## Ca₃GaPd₂ (Cmmm, orthorhombic)
ML-r2SCAN results
lowest free-carrier plasma energy: 4.33 eV

## Eu₂UF₈ (I4/mmm, tetragonal)
ML-r²SCAN+U+rVV10 results
lowest free-carrier plasma energy: 0.15 eV

## NaPd₃Hg₅ (P4/nmm, tetragonal)
ML-r2SCAN results
lowest free-carrier plasma energy: 4.01 eV

## ZrMnBi (Pnma, orthorhombic)
ML-r2SCAN results
lowest free-carrier plasma energy: 1.34 eV

## Mn₂Al₆Fe₇Bi (P4/mmm, tetragonal)
ML-r2SCAN results
lowest free-carrier plasma energy: 1.93 eV

## La2Mg10Ga9Si3Rh16 (I4/mmm)
ML-r2SCAN results
lowest free-carrier plasma energy: 2.50 eV

## ZnAuGaSe₃ (Cm, monoclinic)
ML-r²SCAN+rVV10 results
lowest free-carrier plasma energy: 0.39 eV

## La₂YNi₄Mg₃ (P4̄m2, tetragonal)
ML-r2SCAN results
lowest free-carrier plasma energy: 2.70 eV